Crystal, Symmetry, Method, εs
NaPt2Se3, P63mc, ML-r²SCAN and PBEsol+U, 15
Cs2CdBi(SH)S3, P-1, ML-r²SCAN and r²SCAN+rVV10, 9